Estimates, from a fitted model

# ML-estimated thermal conductivity k [W m⁻¹ K⁻¹]
Na₃P₀.₉₈V₀.₀₂O₄ (Pmn2₁) | 2.67
Cs₃VO₄ (caesium orthovanadate) | 0.92
MoTe₀.₄Se₁.₆ | 16.8
Ce₂Eu₂O₇ (Fd-3m) | 5.2
MnI (F-43m) | 1.86
AgB(TeO₄)₂ | 3.25
Pr₀.₀₃Sc₀.₉₇VO₄ | 6.1
Mn₂.₉₄Fe₀.₀₆Al₂Ge₃O₁₂H₀.₂₈ | 3.41
Sn₀.₉Ge₀.₁Se | 0.90
InAs₀.₁₂Sb₀.₈₈ | 5.8
CsY₄H₉O₁₁ | 2.17
CrAs2 | 6.4
Cs0.2Rb0.8F | 1.02
NiSnTe | 19.1
Nb₀.₈₇₉₄Ti₀.₀₃₆₆B₂ | 83
Al0.3In1.7S3 | 1.29
CsAg₂F₃ | 0.471
ZnSnP0.71As1.29 | 2.96
CuBiSeCl₂ | 0.82
Na₄HgBi₂Se₂O₄ | 0.76
Ba3InAgTe3S11 | 0.60
Rb₃ScPbO₄ | 1.06
Hf₅Si₁.₃Ge₁.₇ | 13.1
ZnAgAs | 1.57
TiCl | 4.07
Si₂.₅₅In₀.₄₅N₃.₇₁O₀.₂₂ | 14.7
Ba₃SnB₂S₂O₁₄ | 1.58
LiAlF₄ (lithium aluminum tetrafluoride) | 7.0
Ta₂PtSe₆ | 5.3
MgHf₆P₄ | 10.6
Ca2AgSbSe4 | 0.65
Li5NaSnGa2Se8 | 1.40